Estimated by a model fitted to DFT

We ran ML-HSE06 on Co migration by the interstitial mechanism in Si (Fd-3m) (diamond-cubic, charge +2) and found that its migration energy is 0.69 eV.
We ran estimated r²SCAN on migration of the vanadium interstitial in hexagonal SiC (P6₃mc) (4H, charge state +2) and found that its migration barrier is 2.92 eV.
We ran ML-estimated r2SCAN on mobile interstitial C carrying total charge +4 in tetragonal ZrO2 and found that its diffusion barrier is 1.39 eV.
We ran ML-HSE06 on Zn(Ti) diffusing via V(Ti) in charge state -6 in rutile TiO2 and found that its migration barrier is 1.53 eV.